Calculated results with some random noise added

crystal; space group; case; functional; remark; result
Hf0.5Zr0.5O2 in hafnia's polar orthorhombic form, with Hf and Zr in alternate (001) planes; -; Si at a site normally held by Hf next to substitutional La on the Hf site; approximate HSE06; "La_Hf–Si_Hf(-1) can rearrange into a lower defect; some electrons of La_Hf–Si_Hf(-3) may be the host's own"; position of the -1/-3 level above the VBM 4.51 eV
bixbyite In2O3; Ia-3; complex of the In monovacancy and the Ga_In substitutional defect at nearest-neighbour separation; approximate HSE06; "Ga_In–v_In(+2) can rearrange into a lower defect; the host may rearrange around Ga_In–v_In(+2); the host may rearrange around Ga_In–v_In(+1)"; energy of the +2/+1 transition above the valence band top 0.2 eV
baddeleyite (ZrO2); -; Ga_Zr-Nb_Zr complex; approximate HSE06; -; thermodynamic 0/-1 level above the valence band 3.49 eV
silicon; -; Bi_Si-Zn_Si complex; approximate HSE06; -; 0/-1 level, VBM-referenced -0.44 eV